Machine-learning estimates, not calculations

compound; method; remark; interfacial work of separation [J m⁻²]
trigonal Ti2O(0001) with a tetragonal Gd2BiO2(103) overlayer; ML-r2SCAN+rVV10; -; 3
P42/mbc SeO2(100) on R-3c NaNO3(10-14); ML-r2SCAN+rVV10; -; 0.3
monoclinic MgWO4(010) with an orthorhombic Ag2SiO3(001) overlayer; ML-r2SCAN+rVV10; -; 0.5
cubic CaSe(100) with a cubic CdTe(100) overlayer; ML-r2SCAN+rVV10; -; 0.4
Pm-3m BaNbO3(110) on P21/m Ta2Se3(10-1); ML-r2SCAN+rVV10; -; 0.9
cubic ZnGa2O4(100) with a cubic Th(100) overlayer; ML-r2SCAN+rVV10; this method failed a lab check: work of separation; 3.4
cubic SrTiO3(110) with an orthorhombic GdGaO3(001) overlayer; ML-r2SCAN+rVV10; -; 3.1
Fd-3m YRh2(111) on R-3m RbTmS2(0001); ML-r2SCAN+rVV10; this method failed a lab check: work of separation; 0.4
tetragonal MnO2(110) with a cubic TiRe(110) overlayer; ML-r2SCAN+rVV10; this method failed a lab check: work of separation; 3.9
orthorhombic Ge2ON2(100) with a rhombohedral Al6Ge5(10-11) overlayer; ML-r2SCAN+rVV10; -; 3
cubic LaSn3(110) with a tetragonal In(001) overlayer; ML-r2SCAN+rVV10; -; 1.2
Cmcm VB(001) on Fd-3m ZnGa2O4(110); ML-r2SCAN+rVV10; this method failed a lab check: work of separation; 2.3
tetragonal Cu2HgSiTe4(110) with a trigonal Li2CeP2(0001) overlayer; ML-r2SCAN+rVV10; -; 0.6
cubic Mg2Sn(110) with a tetragonal Pt2Si(100) overlayer; ML-r2SCAN+rVV10; this method failed a lab check: work of separation; 2.3
orthorhombic KO(010) with a hexagonal AuSn(10-11) overlayer; ML-r2SCAN+rVV10; this method failed a lab check: work of separation; 0.6
tetragonal YB4(001) with an orthorhombic Nb2B3(010) overlayer; ML-r2SCAN+rVV10; -; 4.8
cubic PdGa(110) with a hexagonal MoP(0001) overlayer; ML-r2SCAN+rVV10; -; 4
orthorhombic PdSi(011) with an orthorhombic Pt2Ge3(001) overlayer; ML-r2SCAN+rVV10; -; 2.5
rhombohedral LaCuO2(01-12) with a trigonal CaZn2As2(10-11) overlayer; ML-r2SCAN+rVV10; -; 0.9
hexagonal InGaO3(11-20) with a monoclinic Li3TaO4(001) overlayer; ML-r2SCAN+rVV10; -; 1.5
cubic NdPt2(110) with a tetragonal FePt(101) overlayer; ML-r2SCAN+rVV10; -; 3.2
tetragonal BaNb4O6(001) with a cubic Y2C3(100) overlayer; ML-r2SCAN+rVV10; -; 2
trigonal La2O2S(0001) with a cubic RbAu(110) overlayer; ML-r2SCAN+rVV10; -; 0.5
La(001)/TiSi2(001) (C54 type); ML-r2SCAN+rVV10; this method has passed no lab check, and failed one on pairs that react; 2.3